Estimates for ideal, clean interfaces

ML-estimated r2SCAN+rVV10 run on hexagonal ZrNi3 (10-10)/C49 ZrSi2 (010) finished: work of separation = 4.85 J/m²
ML-estimated r2SCAN+rVV10 run on fcc Cu (111)/cubic RhSi (111) finished: work of separation = 3.34 J/m²
ML-estimated r2SCAN+rVV10 run on orthorhombic Cu2SnTe3 (121)/trigonal La2O3 (01-11) (remark: this method failed a lab check: work of separation) finished: work of separation = 0.75 J/m²
ML-estimated r2SCAN+rVV10 run on Pm-3m YPd3(111) on P63/mmc C(0001) finished: work of separation = 0.65 J/m²
ML-estimated r2SCAN+rVV10 run on cubic CsHgF3 (100)/orthorhombic GeS (100) finished: work of separation = 0.6 J/m²
ML-estimated r2SCAN+rVV10 run on Pb (001)/rock salt-structured NbC (110) (remark: this method has passed no lab check, and failed one on pairs that react) finished: work of separation = 1.86 J/m²
ML-estimated r2SCAN+rVV10 run on trigonal Ta2C (0001)/cubic CdTe (111)B (remark: this method failed a lab check: work of separation) finished: work of separation = 2.54 J/m²
ML-estimated r2SCAN+rVV10 run on Pnma MoGe2(100) on I41/a BaMoO4(101) (remark: this method failed a lab check: work of separation) finished: work of separation = 0.44 J/m²
ML-estimated r2SCAN+rVV10 run on bcc Na (110)/cubic LaTe (100) finished: work of separation = 0.43 J/m²
ML-estimated r2SCAN+rVV10 run on emplectite BiCuS2 (001)/rhombohedral Ba3Nb2O8 (01-12) finished: work of separation = 0.62 J/m²
ML-estimated r2SCAN+rVV10 run on fcc Au (111)/monoclinic HgCdO2 (100) (remark: this method failed a lab check: work of separation) finished: work of separation = 0.97 J/m²
ML-estimated r2SCAN+rVV10 run on L12 NbRh3 (100)/scheelite-type SrZnF4 (001) (remark: this method failed a lab check: work of separation) finished: work of separation = 1.65 J/m²
ML-estimated r2SCAN+rVV10 run on cubic Mo3Ga (110)/tetragonal Mo5Si3 (110) finished: work of separation = 5.14 J/m²
ML-estimated r2SCAN+rVV10 run on Fd-3m C(111) on C2/m Lu2Si2O7(110) finished: work of separation = 1.73 J/m²
ML-estimated r2SCAN+rVV10 run on Mg (0001)/SiO2 (111) (α-cristobalite type) (remark: this method failed a lab check: a work of adhesion's change between two substrates) finished: work of separation = 0.86 J/m²
ML-estimated r2SCAN+rVV10 run on TiSi2 (010) [Cmcm]/hcp Er (10-10) finished: work of separation = 3.56 J/m²
ML-estimated r2SCAN+rVV10 run on hexagonal MgB2 (10-11)/TaN (10-10) [P-6m2] finished: work of separation = 2.14 J/m²
ML-estimated r2SCAN+rVV10 run on tetragonal SrMoO4 (112)/orthorhombic Ag2BaSnSe4 (001) finished: work of separation = 0.72 J/m²
ML-estimated r2SCAN+rVV10 run on bcc Mo (100)/trigonal IrGe4 (10-11) finished: work of separation = 3.95 J/m²
ML-estimated r2SCAN+rVV10 run on Pb (111)/SiO2 (100) (rutile type) (remark: this method failed a lab check: a work of adhesion's change between two substrates) finished: work of separation = 0.37 J/m²
ML-estimated r2SCAN+rVV10 run on R3m GeTe(11-20) on F-43m BeS(110) finished: work of separation = 0.3 J/m²
ML-estimated r2SCAN+rVV10 run on cubic HfC (100)/chalcopyrite ZnSnSb2 (100) (remark: this method failed a lab check: work of separation) finished: work of separation = 0.94 J/m²
ML-estimated r2SCAN+rVV10 run on α-Ga (001)/hexagonal NbN (10-11) finished: work of separation = 2.87 J/m²
ML-estimated r2SCAN+rVV10 run on orthorhombic CaTi2O4 (001)/cubic CsCl (110) (remark: this method failed a lab check: work of separation) finished: work of separation = 0.57 J/m²
ML-estimated r2SCAN+rVV10 run on L12 CuAu3 (100)/orthorhombic Hf3AlN (001) finished: work of separation = 3.72 J/m²
ML-estimated r2SCAN+rVV10 run on Cmcm Fe3Al2Si4(010) on Pm-3m YbHg(110) finished: work of separation = 2.58 J/m²
ML-estimated r2SCAN+rVV10 run on hexagonal Pt2Si3 (0001)/orthorhombic AuSn4 (001) finished: work of separation = 2.06 J/m²
ML-estimated r2SCAN+rVV10 run on P3121 BeF2(10-10) on P-3m1 CaMg2N2(10-11) finished: work of separation = 0.95 J/m²
ML-estimated r2SCAN+rVV10 run on hexagonal LaGa2 (0001)/cubic CoSi2 (110) finished: work of separation = 3.03 J/m²
ML-estimated r2SCAN+rVV10 run on I4/mmm Rb2HgO2(001) on Pbam PbZrO3(100) finished: work of separation = 0.82 J/m²
ML-estimated r2SCAN+rVV10 run on B20 PdGa (100)/cubic ScAl3 (110) finished: work of separation = 2.41 J/m²
ML-estimated r2SCAN+rVV10 run on trigonal TiTe2 (0001)/orthorhombic YCuS2 (001) (remark: this method failed a lab check: work of separation) finished: work of separation = 0.36 J/m²